Learned estimates of DFT results for materials that may not exist.

When InAlP$_{2}$(001) covered by Ni$_{3}$Ge is calculated with ML-r2SCAN, the specific interface energy γ$_{i}$ is 0.75 J/m^2.

We ran ML-r2SCAN, quasi-harmonic to first order on IrCoC in P4/mmm and found that its direction-averaged linear expansion coefficient α$_{L}$(300 K) computed with the r2SCAN functional is 7.1 ppm/°C.

We ran ML-r2SCAN on Au4Zn2AlLa in R-3m and found that its predicted E$_{g}$ is 0.00 eV.

We ran ML-r2SCAN+rVV10 on SrAu$_{2}$Bi$_{4}$ in Cmmm and found that its predicted E$_{g}$ is 0.00 eV.

We ran ML-HSE06 on amorphous Si-Sr-O-N (cation ratio Si:Sr = 70:30, N/(N+O) = 0.18) (remark: a learned potential made the glass) and found that its predicted band gap E$_{g}$ including band-tail states is 4.47 eV.

We ran ML-r2SCAN with HSE06 band edges on Ta2AlC on AlP(001) (remark: this method failed a lab check) and found that its electron barrier height is 0.41 eV.

When Mg2Zr2Zn3Pt in I-42m is calculated with ML-r2SCAN, the shear modulus is 46.3 GPa.

When a Zr$_{3}$Ru electrode on SiO$_{2}$ is calculated with ML-r2SCAN (remark: a learned potential made the glass), the rigid work of separation is 2.78 J/m^2.